Estimated by a model fitted to DFT

formula & system & theory & remark & result \\
\hline
crystalline InGaZnO4, with Ga and Zn ordered in rows & aluminum in place of one indium atom next to substitutional sodium on the gallium sublattice & ML-HSE06 & - & equilibrium binding energy at the valence band's top 0.52 eV \\
wurtzite AlN & one Lu atom in place of a host Al atom paired with B substituting for Al at nearest-neighbour distance & ML-predicted HSE06 & - & pair binding energy (B_Al(+1) + Lu_Al(0) → B_Al–Lu_Al(+1)) 0.61 eV \\
theta-Al2O3 & Hf atom occupying an Al site next to P on the O site & estimated HSE06 & shallow levels aren't counted & +1/0 level, VBM-referenced 2.34 eV \\
diamond (C) & Pd_C-Fe_i pair & surrogate HSE06 & shallow levels aren't counted & +2/+1 charge-state transition energy above the VBM 0.3 eV \\